The numbers that follow are not calculations or measurements: all are machine-learned estimates of what the specified method would give. Some random noise has been added.

According to estimated HSE06, the complex binding energy for neutral defects (energy cost of separating the pair) for a missing B atom complexed with O at an interstitial site in cubic BAs (No. 216) equals about 2.3 eV.
Q: What is the estimated HSE06 binding energy E_b for neutral pair from neutral constituents (> 0 is attractive) for the Sb_N-S_i associate in GaN (gallium(III) nitride)? A: 0.65 eV.
We report the estimated HSE06 binding energy (positive if they attract) (between neutral defects) for Ni in an interstitial position neighboring Zr in an interstitial position in zinc-blende gallium antimonide as 1.6 eV.
Within estimated HSE06, the E_bind for neutral defects (energy released on pairing) for a defect pair of titanium at an interstitial site and substitutional yttrium on the silicon site (Tiᵢ–Y(Si)) in zircon (ZrSiO₄) comes to about 6.78 eV.
Estimated HSE06 binding energy E<sub>b</sub> (neutral pair from neutral constituents, positive if bound) for a pair made of S-site H and S-site As (H<sub>S</sub>–As<sub>S</sub>) in 2H-WS<sub>2</sub> (P6<sub>3</sub>/mmc, No. 194): 0.5 eV.
As for Se on O's site next to Se on O's site in tetragonal SrTiO3 (I4/mcm), the pairing energy (neutral defects, isolated defects minus complex) with estimated HSE06 comes out at about -0.27 eV.
As for zirconium-site rhenium adjacent to the boron interstitial (Re_Zr–B_i) in HfZrO4 (Pc, No. 7, alloy in an ordered configuration), the Eb for neutral pair from neutral constituents (positive = bound) with estimated HSE06 comes out at 4.51 eV.
We consider the Zr(i)–V(La) center in A-lanthana, for which the estimated HSE06 complex binding energy (neutral defects, > 0 is attractive) is 9.1 eV.
In the case of a Be dopant on a Sn site paired with a Li interstitial defect in cassiterite (O₂Sn), the complex binding energy (> 0 is attractive) for neutral defects from estimated HSE06 is 4.1 eV.
Result for the Cl_N–Ta_Al pair in wurtzite aluminum nitride (P6₃mc), estimated HSE06 level, binding energy (positive if they attract) (between neutral defects): about 0.09 eV.
For a Cr interstitial paired with W-site Bi (Cr_i–Bi_W) in 2H-WS2, the estimated HSE06 pair binding energy (neutral defects, positive = bound) is 1.73 eV.
In this work, the binding energy E_b (> 0 is attractive) for neutral defects for the (Bi_O–Bi_Hf) defect complex in hafnon (hafnium silicate) at the estimated HSE06 level is 5.64 eV.
For fluorine in an interstitial position complexed with a substitutional nickel impurity at the aluminum site in theta-alumina, we find the estimated HSE06 association energy (energy cost of separating the pair) for neutral pair from neutral constituents to be 1.3 eV.
The estimated HSE06 number for the binding energy (positive if they attract) (between neutral defects) of Cu at an interstitial site adjacent to Ru replacing Ga in GaP is about 0.9 eV.
For the binding energy of the complex (neutral defects, positive means attraction) of the Pt_{Sc}–Ba_{Sc} center in cubic Sc₂O₃ (Ia3̄), estimated HSE06 yields 0.3 eV.
Using estimated HSE06, we find that the binding energy E<sub>b</sub> for neutral defects (positive means attraction) for Ta on Ge's site next to interstitial Au in rutile GeO2 (P42/mnm) is 2.6 eV.
This section concerns the Ru interstitial complexed with Al-site Ti in alpha-alumina (R-3c, #167), whose binding energy for neutral pair from neutral constituents (positive if bound) in estimated HSE06 is about 0.60 eV.
For a system consisting of a defect pair of a B interstitial defect and a Co interstitial defect in monoclinic zirconia (#14), the estimated HSE06 binding energy (positive if they attract) (between neutral defects) is 1.02 eV.
